Predictions of a model fitted to DFT for possibly hypothetical materials.

ML-r²SCAN+rVV10 run on AgMg (110)/β-silicon nitride-structured Si3N4 (10−10) (remark: this method failed a lab check) finished: work of separation = 2.03 J/m²